Crystal; Space group; Theory; Poisson's ratio σ
WN2; P-6m2; ML-DFT-r2SCAN; 0.234